Task: estimate the ML-r²SCAN result for amorphous S-Si-Ge (27 at.% Si and 24 at.% Ge, balance S) (remark: a learned potential made the glass).
Answer: DC dielectric constant 9.0

Task: estimate the ML-r²SCAN result for amorphous Hf52Al34Ti14 oxide (remark: a learned potential made the glass).
Answer: DC dielectric constant 16.7

Task: estimate the ML-r²SCAN result for amorphous Si76B9In8Sr7 oxide (remark: a learned potential made the glass).
Answer: DC dielectric constant 5.14

Task: estimate the ML-r²SCAN result for amorphous Si65Ta35 oxide (remark: a learned potential made the glass).
Answer: DC dielectric constant 7.00

Task: estimate the ML-r²SCAN result for amorphous ITZO (In:Zn:Sn = 60:31:9) (remark: a learned potential made the glass).
Answer: DC dielectric constant 15.4

Task: estimate the ML-r²SCAN result for amorphous Sn52Sb19Si15Al14 oxide (remark: a learned potential made the glass).
Answer: DC dielectric constant 12.0

Q: What does ML-r²SCAN give for amorphous Hf5Se95 (remark: a learned potential made the glass)?
A: The DC dielectric constant is 9.0.

Q: What does ML-r²SCAN give for amorphous niobium aluminum oxide (Al/(Nb+Al) = 0.49) (remark: a learned potential made the glass)?
A: The DC dielectric constant is 14.7.

Q: What does ML-r²SCAN give for amorphous SiLaBON (20.9 at.% Si, 10.3 at.% La, 8.3 at.% B, 42.4 at.% O and 18.2 at.% N) (remark: a learned potential made the glass)?
A: The DC dielectric constant is 10.7.

Q: What does ML-r²SCAN give for amorphous Se-As-W-Zr (25 at.% As, 25 at.% W and 21 at.% Zr, balance Se) (remark: a learned potential made the glass)?
A: The DC dielectric constant is 19.1.

Task: estimate the ML-r²SCAN result for amorphous As-Se (45 at.% Se, balance As) (remark: a learned potential made the glass).
Answer: DC dielectric constant 11.9

Q: What does ML-r²SCAN give for amorphous Sn-Si-O (cation ratio Sn:Si = 75:25) (remark: a learned potential made the glass)?
A: The DC dielectric constant is 11.7.

Q: What does ML-r²SCAN give for amorphous strontium tungsten aluminum oxide (W/(Sr+W+Al) = 0.38, Al/(Sr+W+Al) = 0.15) (remark: a learned potential made the glass)?
A: The DC dielectric constant is 10.2.

Q: What does ML-r²SCAN give for amorphous boron aluminum silicon zinc oxide (Al/(B+Al+Si+Zn) = 0.3, Si/(B+Al+Si+Zn) = 0.22, Zn/(B+Al+Si+Zn) = 0.12) (remark: a learned potential made the glass)?
A: The DC dielectric constant is 5.63.

Q: What does ML-r²SCAN give for amorphous hafnium aluminum oxide (Al/(Hf+Al) = 0.26) (remark: a learned potential made the glass)?
A: The DC dielectric constant is 16.7.

Q: What does ML-r²SCAN give for amorphous Se-Te-Sn (40 at.% Te and 15 at.% Sn, balance Se) (remark: a learned potential made the glass)?
A: The DC dielectric constant is 20.3.

Task: estimate the ML-r²SCAN result for amorphous Ta78P22 oxide (remark: a learned potential made the glass).
Answer: DC dielectric constant 14.8

Q: What does ML-r²SCAN give for amorphous hafnium titanium aluminum oxide (Hf0.86Ti0.1Al0.04O1.98) (remark: a learned potential made the glass)?
A: The DC dielectric constant is 19.5.

Q: What does ML-r²SCAN give for amorphous Si86B10Al4 oxynitride with 45% N (remark: a learned potential made the glass)?
A: The DC dielectric constant is 5.77.

Q: What does ML-r²SCAN give for amorphous Se-Ge-Te-Si (25 at.% Ge, 21 at.% Te and 12 at.% Si, balance Se) (remark: a learned potential made the glass)?
A: The DC dielectric constant is 12.0.

Q: What does ML-r²SCAN give for amorphous SiTeON (31.2 at.% Si, 4.3 at.% Te, 51.6 at.% O and 12.9 at.% N) (remark: a learned potential made the glass)?
A: The DC dielectric constant is 5.59.

Q: What does ML-r²SCAN give for amorphous Se-Ge-Te (14 at.% Ge and 6 at.% Te, balance Se) (remark: a learned potential made the glass)?
A: The DC dielectric constant is 9.2.

Q: What does ML-r²SCAN give for amorphous Hf-Sn-Si-O (cation ratio Hf:Sn:Si = 47:39:14) (remark: a learned potential made the glass)?
A: The DC dielectric constant is 14.5.

Task: estimate the ML-r²SCAN result for amorphous indium zinc magnesium oxide (In0.76Zn0.2Mg0.04O1.38) (remark: a learned potential made the glass).
Answer: DC dielectric constant 15.4